Learned estimates of DFT results for materials that may not exist (not calculations)

| Formula | Method | Remark | Hole barrier from the first layer into the second [eV] |
|---|---|---|---|
| junction between Ge and GaAs₁₋ₓPₓ (x = 0.3125), strained to In₀.₀₆₂₅Al₀.₉₃₇₅P (001) | ML-HSE06+SOC | this method failed a lab check | 0.8 |